Properties predicted by machine learning for possibly hypothetical materials.

Task: estimate the ML-DFT (r2SCAN) result for Y5Ir2 (#57).
Answer: predicted band gap 0.00 eV

Q: What does ML-r2SCAN with hybrid band edges give for the 4H-SiC/a-Y0.7Zr0.3O1.2N0.3 interface (remark: a learned potential made the glass; this method failed a lab check)?
A: The electron barrier is -0.06 eV.

Q: What does ML-r2SCAN+rVV10 with HSE06 band edges give for P4/mmm TiAl(101) on Fm-3m NaCl(110) (remark: this method failed a lab check)?
A: The electron barrier is 1.44 eV.

Task: estimate the ML-r2SCAN+rVV10 result for Ba2ZrS4 (#138).
Answer: hole mass 1.43 m_e

Q: What does ML-r2SCAN+rVV10 give for CsAg2NbTe4 (C2) (temperature: 300)?
A: The mean lattice thermal conductivity with one isotope of each element at 300 K by the Boltzmann equation in r2SCAN is 0.40 W/(m K).

Task: estimate the ML-r2SCAN+D3 result for amorphous Sb10Se85Si5 (remark: a learned potential made the glass).
Answer: formation energy -0.02 eV/atom

Task: estimate the ML-DFT (r2SCAN) result for the (31-2) surface of Sn2Ge (C2/m).
Answer: work function 4.50 eV

Task: estimate the ML-r2SCAN+rVV10 result for a neutral copper vacancy in RbCr3Cu2Te6 (#26) (Cu-rich).
Answer: formation energy 0.22 eV